Output of a DFT surrogate for materials that may not exist:

compound; symmetry; theory; reflectance at 650 nm [%]
ZrPd6Fr5; Cm; ML-r2SCAN meta-GGA; 40
Zr₆N₄As; Cmcm, No. 63; ML-r2SCAN meta-GGA; 63
RuV₃C₄; C2/m, No. 12; ML-r2SCAN meta-GGA; 56
Zn₈Pd; I4/mmm, No. 139; ML-r2SCAN meta-GGA; 81
GaAu₃Cu₂; Cmmm, No. 65; ML-r2SCAN meta-GGA; 80
CrZnSb; F-43m; ML-r2SCAN meta-GGA; 44
Zn₄AuRh₅; P4/mmm, No. 123; ML-r2SCAN meta-GGA; 55
In₃HgRh₅; P6₃/mcm, No. 193; ML-r2SCAN meta-GGA; 57
GaRhLa; Pmm2, No. 25; ML-r2SCAN meta-GGA; 52
BiPdInO6; P42nm; ML-r2SCAN meta-GGA; 26
Nb₄SbTe₈; P6₃/mmc, No. 194; ML-r2SCAN meta-GGA; 42
PdAgAs; F-43m; ML-r2SCAN meta-GGA; 78